Estimates, from a fitted model

For each compound: ML-estimated bandgap [eV]; ML-estimated Debye temperature [K]; ML-estimated Young's modulus [GPa]; ML-estimated compression modulus [GPa]; ML-estimated formation enthalpy [eV/atom]
SrHf(AsSe4)2, 1.4 183 37.1 28 -0.78
HCrS1.4O0.6, 1.8 370 81 54 -1.01
ZrZnS3 [Pnma], 2.0 294 69 54 -1.46
CuAsN6, 3.0 253 26.8 16 0.70
K$_2$MgGeO$_4$, 5.2 391 69 59 -2.35
Rb2Pd(SbSe3)2, 1.2 149 24.4 20 -0.62
Ca0.9Sr2.1MoN4, 2.3 360 98 76 -1.05
CsRhSe, 0.73 145 32.3 28 -0.69
La$_4$Se$_3$I$_3$Br$_3$, 3.0 165 38.6 31 -2.13
LaGa$_{0.8}$Lu$_{0.2}$O$_3$, 4.8 430 171 150 -3.23
TiTl$_2$BiSe$_4$, 0.78 146 34.5 30 -0.65
HfPbSe3, 0.9 169 47.8 34 -1.09
Al0.9In0.1N, 5.0 820 286 190 -1.47
Ba$_2$TaSbO$_6$, 3.1 301 114 100 -2.84
CrCdO$_2$, 1.8 383 135 130 -1.73
Zn$_{0.95}$Be$_{0.05}$I$_2$ [No. 164], 4.3 127 20.3 15 -0.73